## bcc W, isolated In solute atom
ML-r²SCAN results
heat of solution with respect to the pure elemental solute: 2.0 eV

## Fm-3m SrS(100) on Fd-3m MgAl2O4(110)
ML-r2SCAN+rVV10 with HSE06 band edges results
valence-band offset (SrS minus MgAl2O4): 2.1 eV

## KAgP5Rh3O18 (P2), P_K + K_P antisite pair, charge: 0
ML-r²SCAN results
energy cost of swapping two nearby atoms: 7.1 eV

## cubic SrMg(110) on a monoclinic SrNb2O6(010) substrate
ML-r2SCAN+rVV10 results
remark: this method failed a lab check
work of separation: 1.6 J/m2

## LiPd2Si (Fm-3m), neutral V_Li center, Li-rich limit
ML-r²SCAN results
formation energy: 1.2 eV

## NaSiB6 (101) surface (Cmce), from the bulk band edges
ML-r²SCAN results
IP: 5.1 eV

## amorphous B0.45Ca0.3Al0.25O0.42N0.62
ML-r2SCAN with HSE06's shift results
remark: a learned potential made the glass; this method failed a lab check
estimated Tauc gap: 4.4 eV

## Pm-3m LaAlO3(100) on P63mc InN(11-20)
ML-r2SCAN+rVV10 results
remark: this method failed a lab check
work of separation: 2.0 J/m2

## amorphous Ta2O5-Y2O3-HfO2 (27.6 mol% HfO2 and 25.9 mol% Y2O3, balance Ta2O5)
ML-r²SCAN results
remark: a learned potential made the glass
static dielectric constant ε0: 19

## Td-WTe2/MoTe2 monolayer junction
ML-r2SCAN+rVV10 results
unrelaxed work of adhesion: 0.3 J/m2

## amorphous Al2O3 covered by crystalline Nb3TaN4, with 2 O/nm² at the interface
ML-r²SCAN results
remark: a learned potential made the glass; this method failed a lab check
effective work function: 4.4 eV

## TaW3N6 (0001) surface (P-31m)
ML-r²SCAN results
surface energy σ: 1.0 J/m2